Calculated results with some random noise added

hexagonal La2O3, pair made of Hf replacing La and N replacing O / approximate HSE06 / (0/3+) defect level above the top of the valence band: 1.76 eV
HfZrO4 (space group No. 7), pair made of Y replacing Zr and an O vacancy, alloy with ordered site occupancy / approximate HSE06 / (3-/-) defect level above the top of the valence band: 5.31 eV
monoclinic HfO2 (space group No. 14), pair made of Ba replacing Hf and a Li interstitial defect / approximate HSE06 (remark: the host may rearrange around Ba_Hf–Li_i(+1)) / (-/+) defect level above the top of the valence band: 1.01 eV
wurtzite AlN (space group P63mc), Ga on Al's site next to Hf on Al's site / approximate HSE06 / (0/+) defect level above the top of the valence band: 4.92 eV